Estimates, from a fitted model

Actually the ML-estimated bulk modulus of Pt3Fe2(SiO4)3 is 150 GPa. Take the ML-estimated band gap of TlSb3PbSe6 to be 0.49 eV. Answer: the room-temperature ML-estimated energy gap of monoclinic Li2Ga2Se3O (#5) is 3.56 electron volts. The tabulated ML-estimated band gap of Cd0.06CuHg0.94InTe3 is 0.45 eV. For rhombohedral FPrSe (space group #166), the room-temperature ML-estimated heat of formation is -3.3 eV/atom. The ML-estimated band gap of Sr3Al2P4 is 1.74 electron volts at ambient temperature. Right, the ML-estimated band-gap energy of Si0.06Ge0.94O2 is 5.68 electron-volts. The ML-estimated volume per atom V₀ associated with ErSi2Ir3 is 15.41 Å³ per atom.